A fitted model's guesses for known or invented materials (not first-principles results):

crystal; space group; case; theory; remark; result
BeS (beryllium sulfide); P3m1, trigonal; Be on the S site; ML-r2SCAN with HSE06 band edges; further charges may be stable; (+/0) donor level above the valence band 2.58 eV
TlAgCaF6 (thallium silver calcium fluoride); P42nm, tetragonal; (100) surface plane; ML-r2SCAN meta-GGA; -; specific surface energy 0.40 J/m2
SrCaZn4Mo2O12; P-1, triclinic; -; ML-r2SCAN meta-GGA; -; effective mass of a hole (m*_h) 4.3 m₀
amorphous Bi/Nb-doped TiO2 (18 cation % Bi and 5 cation % Nb); -; -; ML-r2SCAN meta-GGA; a learned potential made the glass; zero-frequency dielectric constant 32.7
a-Si24.9Al7.9Ta4.9O38.6N23.6; -; -; ML-r2SCAN meta-GGA; a learned potential made the glass; energy of formation per atom -2.15 eV atom⁻¹
amorphous As20Sb7Se73; -; -; ML-r2SCAN+D3; a learned potential made the glass; energy of formation per atom 0.00 eV atom⁻¹
YBi4Te7 (yttrium bismuth telluride); P-3m1, trigonal; -; ML-r2SCAN+rVV10; -; heat of formation -0.49 eV atom⁻¹
BaCo2RuO5 (barium cobalt ruthenium oxide); P63mc, hexagonal; -; ML-r2SCAN+U and HSE06; -; high-frequency relative permittivity 5.43
In6Ga2SeS7; R3m, rhombohedral; -; ML-r2SCAN and r2SCAN+rVV10; -; high-frequency relative permittivity 6.73
a-Ta0.7B0.3O2.2/SiGe3 gate stack; -; -; ML-r2SCAN with hybrid band edges; "a learned potential made the glass; this method failed a lab check"; conduction-edge offset (insulator relative to the semiconductor) 1.30 eV
monolayer GaS in contact with VN(100); -; -; ML-r2SCAN+rVV10; -; work of separation without relaxation 0.49 J/m2
Rb2MgHF3; Immm, orthorhombic; -; ML-r2SCAN meta-GGA; -; static dielectric constant ε_0 6.45
a-Si23Al14.1O54.8N8.2; -; -; ML-r2SCAN with HSE06's shift; "a learned potential made the glass; this method failed a lab check"; predicted optical band gap E_g from the Tauc plot 5.97 eV
TlMgBr3 (thallium magnesium bromide); Cmcm, orthorhombic; (001) surface plane, from the bulk band edges; ML-r2SCAN+rVV10; -; valence band maximum below the vacuum level 6.73 eV
BaCa3Sn2Ge2 (barium calcium tin germanide); P2/m, monoclinic; -; ML-r2SCAN meta-GGA; -; predicted band gap 0.00 eV
Rh(001)/Sr-terminated SrSnO3(010); -; -; ML-r2SCAN+rVV10; this method failed a lab check; work of separation W_sep 1.18 J/m2
CuAu(101)/W-terminated W2B(001); -; -; ML-r2SCAN+rVV10; this method failed a lab check; work of separation W_sep 3.98 J/m2
Sr2Mg3S5 (strontium magnesium sulfide); Pnnm, orthorhombic; temperature: 300; ML-r2SCAN+rVV10; -; κ_L (avg., isotopically pure, 300 K, r2SCAN-BTE) 2.29 W/m-K
NaTmZrSe4 (sodium thulium zirconium selenide); P-1, triclinic; -; ML-r2SCAN+rVV10; -; CBM effective mass 0.71 m₀
Bi2CuAuO6 (bismuth copper gold oxide); P21/c, monoclinic; -; ML-r2SCAN meta-GGA; -; CBM effective mass 1.87 m₀
KTi2NbN4 (potassium titanium niobium nitride); P21/m, monoclinic; -; ML-r2SCAN meta-GGA; -; predicted band gap 0.00 eV
Ca3TiO5; I4/mcm; -; ML-r2SCAN meta-GGA; -; static dielectric constant ε_0 17.2
Cu3Be3AlSiTe8; P-4, tetragonal; -; ML-r2SCAN+rVV10; -; shear modulus μ 32.6 GPa
GaSe (gallium selenide); P63/mmc, hexagonal; Cl incorporated on the Se sublattice, in the growth that favours it most; ML-r2SCAN+rVV10 with HSE06 band edges; further charges may be stable; defect formation energy at mid-gap 1.21 eV
Ba3P4(010) [Fdd2]/SnSb2Te4(0001) [R-3m] interface; -; -; ML-r2SCAN+rVV10 with HSE06 band edges; -; VBO (film − the substrate) 0.00 eV
Sc4Sb3P; Cmmm, orthorhombic; (131) surface plane; ML-r2SCAN+rVV10; -; workfunction 4.31 eV
LuTaO4 (lutetium tantalum oxide); I41/a, tetragonal; Lu–Ta antisite pair, charge: 0; ML-r2SCAN meta-GGA; -; formation energy of a close antisite pair 1.95 eV
In0.1875Al0.75Ga0.0625As/In0.125Al0.75Ga0.125As0.625P0.375 on GaAs(001); -; -; ML-HSE06 + SOC; this method failed a lab check; VBO (first layer − the second layer) 0.22 eV
SnMgInI (tin magnesium indium iodide); P3m1, trigonal; -; ML-r2SCAN+rVV10; -; compression modulus 25.0 GPa
MnTi on amorphous HfSiO4 with 7 O/nm² between them; -; -; ML-r2SCAN meta-GGA; a learned potential made the glass; ideal work of separation with unrelaxed surfaces 2.15 J/m2
Au; -; Y at infinite dilution; ML-r2SCAN meta-GGA; -; heat of solution with respect to the pure elemental solute -2.72 eV
PtIn2 intermetallic; Fm-3m, cubic; (100) surface plane; ML-r2SCAN meta-GGA; -; specific surface energy 1.17 J/m2